Approximate values from a learned model for possibly hypothetical materials (not first-principles results).

formula & space group & functional & 589 nm birefringence \\
\hline
Mn(TeO4)2 & C2/m & ML-r²SCAN+U+rVV10 shifted to the HSE06 gap & 0.34 \\
LiSnO₅As & C2/c & ML-r²SCAN shifted to the HSE06 gap & 0.039 \\
Nd₃Si₂S₈F & C2/c & ML-r²SCAN shifted to the HSE06 gap & 0.049 \\
SrLaVO4 & Cc & ML-r²SCAN shifted to the HSE06 gap & 0.229 \\
WMnK₂O₄ & P1̄ & ML-r²SCAN shifted to the HSE06 gap & 0.48 \\
AgK₄Br₆ & P4/mnc & ML-r²SCAN+rVV10 shifted to the HSE06 gap & 0.68 \\
ordered BaTe₀.₂₅Se₀.₇₅ & P2/c & ML-r²SCAN+rVV10 shifted to the HSE06 gap & 0.0025 \\
Cs8InSb8Pd3 & P-4m2 & ML-r²SCAN+rVV10 shifted to the HSE06 gap & 0.45 \\
MoFeLiS₃O₁₀ & P1̄ & ML-r²SCAN+U shifted to the HSE06 gap & 0.103 \\
ordered Al₀.₀₈In₀.₈Ga₀.₁₂N & I4̄ & ML-r²SCAN shifted to the HSE06 gap & 0.0226 \\
Rb2CuVO4 & P21/c & ML-r²SCAN shifted to the HSE06 gap & 0.142 \\
YSbSe₃ & P2₁/m & ML-r²SCAN+rVV10 shifted to the HSE06 gap & 0.60 \\
Ta₃In₂Cl₉ & C2/m & ML-r²SCAN+rVV10 shifted to the HSE06 gap & 0.210 \\
VRbTeO₆ & Ima2 & ML-r²SCAN+U shifted to the HSE06 gap & 0.120 \\
C₁₄H₁₈N₄O₁₂Be & P1̄ & ML-r²SCAN+rVV10 shifted to the HSE06 gap & 0.44 \\
La6AgAs2S14 & P1 & ML-r²SCAN shifted to the HSE06 gap & 0.166 \\
Ti₂H₂SeS₂ & R3̄m & ML-r²SCAN+rVV10 shifted to the HSE06 gap & 1.00 \\
MoBaP₂O₇ & P1̄ & ML-r²SCAN+U shifted to the HSE06 gap & 0.054 \\
CsPd(SO4)2 & P-1 & ML-r²SCAN shifted to the HSE06 gap & 1.20 \\
ScCe₆LaI₈O₈ & P1̄ & ML-r²SCAN+rVV10 shifted to the HSE06 gap & 0.066 \\
RuZn₂F₈ & C2/m & ML-r²SCAN+U shifted to the HSE06 gap & 0.085 \\
Ge₁₇H₉Cl₂NO₃Zn & P1̄ & ML-r²SCAN+rVV10 shifted to the HSE06 gap & 0.54 \\
Ca2PH9C11O8 & P1 & ML-r²SCAN+rVV10 shifted to the HSE06 gap & 0.235 \\
CuLuPbO₃ & Cmcm & ML-r²SCAN shifted to the HSE06 gap with spin–orbit coupling & 0.233 \\